Machine-learning estimates, not calculations

Calculations on Ag(110)/PtS(112) with ML-estimated r2SCAN+rVV10 (remark: this method failed a lab check: work of separation) yield an interfacial work of separation of 1.62 J/m^2. Calculations on MgAu(100)/polar orthorhombic ZrO₂(100) with ML-estimated r2SCAN+rVV10 (remark: this method failed a lab check: work of separation) yield an interfacial work of separation of 1.48 J/m^2. Calculations on TiSe₂(0001)/CaSnF₆(011̄2) with ML-estimated r2SCAN+rVV10 (remark: this method failed a lab check: work of separation) yield an interfacial work of separation of 0.12 J/m^2. Calculations on TaP(001)/Cs(110) with ML-estimated r2SCAN+rVV10 yield an interfacial work of separation of 0.86 J/m^2. Calculations on RbIO₃(112̄0)/NaRhO₂(0001) with ML-estimated r2SCAN+rVV10 yield an interfacial work of separation of 0.82 J/m^2. With ML-estimated r2SCAN+rVV10, we obtain for PrH₂(110)/Au(100) an interfacial work of separation of 2.18 J/m^2. With ML-estimated r2SCAN+rVV10, we obtain for HgIn(011̄2)/BeF₂(101̄0) (remark: this method failed a lab check: work of separation) an interfacial work of separation of 0.45 J/m^2. Calculations on rhombohedral MoS₂(0001)/GeSb₂Te₄(0001) with ML-estimated r2SCAN+rVV10 yield an interfacial work of separation of 0.27 J/m^2. Calculations on P63/mmc Ti(10-10) on R-3m Bi2Se3(0001) with ML-estimated r2SCAN+rVV10 (remark: this method failed a lab check: work of separation) yield an interfacial work of separation of 3.24 J/m^2. With ML-estimated r2SCAN+rVV10, we obtain for ZrNi₃(0001)/Ca(111) an interfacial work of separation of 2.42 J/m^2. Calculations on PbF₂(111)/cubic GeTe(100) with ML-estimated r2SCAN+rVV10 yield an interfacial work of separation of 0.36 J/m^2. With ML-estimated r2SCAN+rVV10, we obtain for the ZnGa₂O₄(001)/La(111) interface (remark: this method failed a lab check: a work of adhesion's change between two substrates) an interfacial work of separation of 2.02 J/m^2. Calculations on Na₂S(111)/K₂O(111) with ML-estimated r2SCAN+rVV10 yield an interfacial work of separation of 0.71 J/m^2. With ML-estimated r2SCAN+rVV10, we obtain for Ti₂O(011̄1)/ScB₁₂(111) an interfacial work of separation of 6.18 J/m^2. With ML-estimated r2SCAN+rVV10, we obtain for Cu₃Al(001)/Ra(110) an interfacial work of separation of 1.81 J/m^2. With ML-estimated r2SCAN+rVV10, we obtain for Ru₅Si₃(100)/Al(111) an interfacial work of separation of 4.11 J/m^2.